Estimates from a network trained on simulations (not first-principles results).

ML-r2SCAN+rVV10 predicts that SAs (space group Immm) has a B0 of 20 GPa. ML-r2SCAN gives Na8Al6Si6O24S (space group P23) a B0 of 62 GPa.